Surrogate-model predictions

Calculations on I4/mcm Hf2Si(001) on Pm-3m SrMg(100) with ML-r2SCAN+rVV10 yield a work of interfacial separation of 2.33 J/m^2. Calculations on Pa-3 FeS2(100) on Fd-3m Si(100) with ML-r2SCAN+rVV10 yield a work of interfacial separation of 1.78 J/m^2. Calculations on rhombohedral Bi(0001) deposited on MAX-phase Ti2GaN(0001) with ML-r2SCAN+rVV10 yield a work of interfacial separation of 1.72 J/m^2. Calculations on fcc Pd(111) deposited on cubic Nb3Pt(110) with ML-r2SCAN+rVV10 yield a work of interfacial separation of 5.05 J/m^2.